The following values are all machine-learning estimates of the named functional's results, rather than calculations or measurements. Some random noise has been added.

The surrogate r2SCAN data give the dopant segregation energy for an interface between Tl (hcp) and SiGe(110) containing an interstitial Zr atom (remark: an idealized interface) as -1.9 eV.
Evaluating the interfacial dopant segregation energy for an interstitial C atom at the boundary between SiGe(001) and a film of Pd (remark: an idealized interface) with surrogate r2SCAN gives -2.3 eV.
The surrogate r2SCAN result for the dopant segregation energy (positive if the dopant prefers the semiconductor interior to every interface site) of a substitutional Bi atom at the interface of SiGe(001) with an overlayer of amorphous SiO1.22N0.52 (remark: an idealized interface; a learned potential made the glass) is -1.4 eV.
When an interstitial W atom at the boundary between Ge(111) and a film of Bi (remark: an idealized interface) is treated with surrogate r2SCAN, the segregation energy (energy change on moving the dopant from inside the semiconductor to its most stable interface site) is about -1.06 eV.
Surrogate r2SCAN interfacial segregation energy for a single Si atom replacing Ge at the interface of amorphous TiO2 on Ge(001) (remark: an idealized interface; a learned potential made the glass): about -1.8 eV.
